Surrogate-model predictions for real and hypothetical materials (not first-principles results).

an ML model of the study of a defect (r2SCAN, against HSE06's band edges, with one trapped carrier's self-interaction removed) gives interstitial S in Mg7SnTe8 (space group F-43m) (remark: further charges may be stable) a defect formation energy (DFE) with EF at the center of the band gap, under defect-favoring growth conditions of 1.5 eV.
ML-r2SCAN gives the (0001) surface of Nd3Th8 (space group R-3m) a work function Φ of 3.4 eV.
ML-HSE06 predicts that AgGeMg2 (space group P4/mmm) has an estimated E_gap of 0.0 eV.
ML-r2SCAN+rVV10 gives amorphous Ir68Si32 oxide (remark: a learned potential made the glass) a mass density of 6.3 g/cm^3.
ML-r2SCAN predicts that non-crystalline germanium aluminum oxide (Al/(Ge+Al) = 0.05) (remark: a learned potential made the glass) has a formation energy of -2.1 eV atom⁻¹.
ML-r2SCAN predicts that crystalline AgPt/hafnium silicate (remark: a learned potential made the glass) has a work of separation W_sep without relaxation of 0.6 J/m2.
ML-HSE06 predicts that Ni replacing Li (Ni_Li) in Li2MgSi (space group P-43m) (remark: further charges may be stable) has a (+1/0) defect level above the top of the valence band of 0.1 eV.
an ML model of the study of adsorption in HSE06 (starting from r2SCAN's structures) gives the (1 1 -1) Cu2O4Sn surface (space group C2) an adsorption energy E_ads of H2O calculated with the HSE06 hybrid functional of -1.0 eV.
ML-r2SCAN+rVV10 predicts that bilayer NbPd2Te3 (remark: this method failed a lab check) has an ideal work of separation of 0.38 J/m2.
ML-HSE06 gives lead(II) metavanadate (PbV2O6) (space group P-31m) an estimated E_gap of 1.7 eV.
ML-r2SCAN gives Zn as a dilute alloying solute in fcc copper a solution energy relative to the elemental solute of -0.3 eV.
ML-r2SCAN+rVV10 gives Ac4Na4SSe7 (space group Fmm2) an electron effective mass of 0.5 m0.